Machine-learning estimates, not calculations

| Compound | Space group | System | Method | Remark | Result |
|---|---|---|---|---|---|
| 4H-SiC | - | nitrogen in place of one carbon atom beside gold substituting for carbon | ML-HSE06 | shallow levels aren't counted | transition level for +1/0 relative to the VBM 1.07 eV |
| wurtzite BeO | - | interstitial Bi atom [+1] | ML-estimated r2SCAN | - | hopping barrier for long-range diffusion 1.41 eV |
| wurtzite GaN | - | Zr_int with charge +4 | ML-HSE06 | - | activation energy for migration 1.75 eV |
| ZnTe | F-43m | substitutional Sn on the Zn sublattice diffusing with a Zn vacancy in charge state 0, zinc-blende | ML-estimated r2SCAN | - | migration enthalpy 1.5 eV |
| Si2N2O | - | interstitial Sc atom carrying total charge +1, orthorhombic | ML-predicted r2SCAN | - | energy barrier for diffusion (excluding formation) 0.81 eV |
| zinc-blende BAs | - | Ru_int in the 0 charge state | ML-estimated r2SCAN | - | activation energy for migration 1.82 eV |
| monoclinic HfO2 | - | first-neighbour pair formed by the C_O substitutional defect and Be occupying one Hf site | estimated HSE06 | - | binding energy for all-neutral constituents 6.41 eV |
| CdTe | - | Ti in interstitial configuration in charge state +3, zinc-blende | estimated r2SCAN | - | migration barrier 1.22 eV |
| alpha-Al2O3 | R-3c | Ca_Al-W_Al pair | estimated HSE06 | shallow levels aren't counted | +2/+1 transition level relative to the CBM (downward) 5.16 eV |
| tungstenite (WS2) | P63/mmc | Y substituting for W directly beside a single Ni atom replacing W | surrogate HSE06 | - | pair binding energy at total charge -2 0.26 eV |
| β-Ga2O3 | - | Te_O substitution paired with a Fe interstitial | ML-predicted HSE06 | - | complex binding energy for total charge 0 0.23 eV |
| zinc-blende GaP | - | P at an interstitial site next to Y on the Ga sublattice | surrogate HSE06 | - | binding energy (positive if they attract) (Fermi level at the valence band's top) 0.3 eV |
| ZnS | - | +2 state of the interstitial Co atom, zinc-blende | surrogate r2SCAN | - | migration barrier 0.52 eV |
| diamond-cubic Ge | Fd-3m | complex of substitutional gold on the germanium sublattice and a chlorine interstitial | estimated HSE06 | shallow levels aren't counted | ε(-1/-2) − E_V 0.73 eV |
| Hf0.5Zr0.5O2 in hafnia's polar orthorhombic form, with Hf and Zr in alternate (001) planes | - | 1NN complex of Sc substituting for Hf with Zn substituting for Zr | ML-HSE06 | shallow levels aren't counted | 0/-1 charge-state transition energy above the VBM 1 eV |
| rock-salt MgO | - | Mg-site Na with an adjacent Mg vacancy, q = -3 | surrogate r2SCAN | - | diffusion barrier 2.12 eV |